Compound, Symmetry, Functional, Estimated Eg [eV]
InEuNa2RbCl8, Cc, ML-DFT-HSE06, 2.1